Machine-learning estimates, not calculations

- α-GaN, Sn substituting for Ga paired with In substituting for Ga: estimated HSE binding energy (positive if they attract) (Fermi level at mid-gap) -0.02 eV
- 4H-SiC, Te substituting for Si paired with Sc substituting for Si: surrogate HSE binding energy (positive if they attract) (Sc_Si(-1) + Te_Si(0) → Sc_Si–Te_Si(-1)) 0.21 eV
- cubic Sc2O3 (Ia-3), Ta on Sc's site next to Ti on Sc's site: estimated HSE binding energy (positive if they attract) (between neutral defects) 0.39 eV
- θ-Al₂O₃ (C2/m), Lu substituting for Al paired with C substituting for Al: surrogate HSE binding energy (positive if they attract) (C_Al(+2) + Lu_Al(0) → C_Al–Lu_Al(+2)) 0.53 eV
- diamond (C), Li at an interstitial site paired with Be at an interstitial site: ML-HSE binding energy (positive if they attract) (between neutral defects) 1.83 eV
- alpha-quartz SiO2 (P3221), Na on Si's site next to Sn on Si's site: ML-predicted HSE binding energy (positive if they attract) (Na_Si(-2) + Sn_Si(0) → Na_Si–Sn_Si(-2)) 0.45 eV
- B3 AlAs, Al monovacancy paired with Al on the As site: ML-HSE binding energy (positive if they attract) (between neutral defects) 2.36 eV
- m-ZrO₂, N at an interstitial site paired with Cl at an interstitial site: ML-estimated HSE binding energy (positive if they attract) (between neutral defects) 1.07 eV
- zincblende GaAs, Ti substituting for Ga paired with Na substituting for Ga: ML-predicted HSE binding energy (positive if they attract) (Na_Ga(-2) + Ti_Ga(+1) → Na_Ga–Ti_Ga(-1)) 0.74 eV
- zinc-blende ZnSe (F-43m), N on Se's site next to interstitial Ni: ML-HSE binding energy (positive if they attract) (N_Se(-1) + Ni_i(0) → N_Se–Ni_i(-1)) 0.4 eV
- beta-Ga₂O₃ (C2/m), Te substituting for O paired with Hf substituting for Ga: estimated HSE binding energy (positive if they attract) (Hf_Ga(+1) + Te_O(+4) → Hf_Ga–Te_O(+5)) -1.29 eV
- wurtzite AlN, N interstitial paired with Mg substituting for Al: ML-estimated HSE binding energy (positive if they attract) (between neutral defects) 2.57 eV